| Formula | Space group | Method | E_g (r2SCAN, no SOC) [eV] |
|---|---|---|---|
| Al2SnO7Sc2 | R32, #155 | ML-r²SCAN | 3.58 |